A fitted model's guesses for known or invented materials (not simulated directly).

With ML-r2SCAN meta-GGA, we obtain for a (111)-oriented AgTl4I3 surface (space group Im-3m) a surface energy γ of 0.15 J m⁻².
With ML-r2SCAN+rVV10, we obtain for a (013)-oriented AuSc3O surface (space group Imma) a surface energy γ of 1.90 J m⁻².